Estimated by a model fitted to DFT

Formula & Symmetry & System & Method & Remark & Result \\
\hline
beta-Si3N4 & P63/m & Si vacancy next to interstitial K & ML-estimated HSE06 & - & binding energy (positive if they attract) (between neutral defects) 6.87 eV \\
ferroelectric orthorhombic HfO2 & - & Y_Hf substitution beside lithium in place of one hafnium atom & surrogate HSE06 & shallow levels aren't counted & transition level below conduction band (-1/-2) 4.64 eV \\
InGaZnO4 & P2/m & nitrogen substituting for oxygen next to silicon substituting for zinc, an ordered alloy & surrogate HSE06 & - & binding energy for N_O(+3) + Si_Zn(+2) → N_O–Si_Zn(+5) -1.93 eV \\
HfZrO4 & Pc & Zr-on-Hf substitution next to Y on the Zr sublattice, an ordered alloy & ML-HSE06 & - & complex binding energy for total charge -3 -0.15 eV \\
HfSiO4 & I41/amd & Cu on Si's site next to a vacancy of O & surrogate HSE06 & - & binding energy (attraction positive) for Cu_Si(0) + v_O(+2) → Cu_Si–v_O(+2) 1.75 eV \\
Sc2O3 & - & substitutional Re on the Sc sublattice diffusing with a Sc vacancy, q = +1, bixbyite & ML-estimated HSE06 & - & migration energy 3.27 eV \\
3C-GaP & - & O on P's site next to interstitial Be & ML-predicted HSE06 & - & binding energy for O_P(-1) + Be_i(0) → O_P–Be_i(-1) 1.05 eV \\
wurtzite GaN & - & Na interstitial and the In_Ga substitutional defect side by side & ML-HSE06 & - & binding energy (positive if they attract) (between neutral defects) 0.07 eV \\
low quartz (SiO2) & - & P on O's site next to interstitial Cu & ML-HSE06 & shallow levels aren't counted & depth of the 0/-2 level below the CBM 0.94 eV \\
bixbyite In2O3 & Ia-3 & beryllium substituting for indium next to lanthanum at an indium site & estimated HSE06 & - & binding energy of the +1 complex 0.77 eV \\
AlN & P63mc & vacancy-mediated P diffusion, wurtzite, on Al's site, paired with a vacancy of Al, charge -1 & ML-HSE06 & - & diffusion barrier 3.67 eV \\
rock-salt MgO & - & single B atom replacing Mg and Te at a site normally held by O side by side & ML-predicted HSE06 & shallow levels aren't counted & +1/0 level, VBM-referenced 5.8 eV \\